Output of a DFT surrogate for possibly hypothetical materials.

formula	space group	functional	hole effective mass m_p* [m₀]
CaLa2GeO6	R-3	ML-r2SCAN+rVV10	1.73
MgBi4V2O12	P1	ML-r2SCAN+U	3.8
Fe3Se4S2	Pm	ML-r2SCAN	1.19
Sc3WO6	P2	ML-r2SCAN+U	9.7
V2CrSn3Sb3O18	P-1	ML-r2SCAN+U	9.5
CaMnHf2Se6	P4_332	ML-r2SCAN	2.00
BaCo4Sb2O12	I4/m	ML-r2SCAN+U	7.9
Ca2LaGaS5	P-1	ML-r2SCAN+rVV10	1.12
C13H7F2I2O2	P-1	ML-r2SCAN+rVV10	5.2
CaGeSeO6	P312	ML-r2SCAN	7.8
Na2UMo3Br12O4	R-3m	ML-r2SCAN	4.2
Mn12H25Br3RhN4	R3	ML-r2SCAN+rVV10	13.2
RbSbO3	P6_322	ML-r2SCAN+rVV10	5.8
Y2Zr24O51	Pmm2	ML-r2SCAN	2.86
Tl2ScNpTe4	P2/m	ML-r2SCAN+rVV10	0.35
Ta(SeH)Se	R3m	ML-r2SCAN+rVV10	0.84
Ba2HgMoO6	I4/m	ML-r2SCAN	1.07
K3LaW2O9	P6_3/mmc	ML-r2SCAN	3.5
Tl2InPuI6	I4mm	ML-r2SCAN+rVV10	2.62
Pt6H5N2O6Tl	P2_1/c	ML-r2SCAN+rVV10	1.18
CsLaIn2Cl6	R3	ML-r2SCAN+rVV10	4.4
Th(MoO4)(OH)2	Pnma	ML-r2SCAN	3.9
K2SmP2S7	C2	ML-r2SCAN+rVV10	1.83
Cs2Sr3NiO11	P2_1/c	ML-r2SCAN+U	9.1